Approximate values: calculated results with some random noise added.

Approximate r²SCAN puts the interfacial segregation energy (Ge bulk reference) for the oxygen interstitial defect at the interface formed by Si0.5Ge0.5 on the (001) face of germanium (1.55×10¹⁴ atoms/cm²) (remark: the alloy is an ordered stand-in) at about -1.69 eV.
Result for a Hf-for-In substitution next to an Al-for-Ga substitution in InGaZnO4 (P2/m, ordered alloy), approximate HSE06 level, binding energy (positive = bound) for neutral defects: about 0.09 eV.
Note that the approximate PBE0 (0/-1) charge transition level above the VBM for La on Ca's site next to Y on Ca's site in CaF2 (Fm-3m) (remark: the host may rearrange around La_Ca–Y_Ca(0); the host may rearrange around La_Ca–Y_Ca(-1)) is 8.89 eV.
Approximate r2SCAN (VASP, relaxed, k points: 4, spin orbit: False) electron Schottky barrier shift ΔφBn for Sb for Ge in plane 5 (site 3, with 2 Ge and 2 Si as neighbours) at a contact of amorphous Ti0.50(Si,Ge)0.50 on Si0.5Ge0.5, sample 2: about -0.68 eV.
With approximate HSE06 with spin–orbit coupling, the valence-band offset (first layer minus the second layer) for GaAs0.9375Sb0.0625/In0.0625Al0.9375As on GaAs0.8125P0.1875(001) is 0.7 eV.
The approximate HSE06 result for the migration energy (Em) for three-dimensional transport of Fe migration by the interstitial mechanism in Si (Fd-3m, diamond-cubic, charge 0, unpaired electrons: 2) is 0.7 eV.
For the site energy w.r.t. the main interface site (substituting for Ga, 4th In0.5Ga0.5As atomic layer) for Cd in place of Al, Ga or In at the interface of In0.5Al0.5As on In0.5Ga0.5As(001) (1.44×10¹⁴ per cm²), the approximate HSE06 value is about -0.01 eV.
Question: For a vacancy of Se next to a vacancy of Zn in zinc-blende ZnSe (F-43m), what is the binding energy (positive = bound) for neutral defects in approximate HSE06? Answer: 3.78 eV.
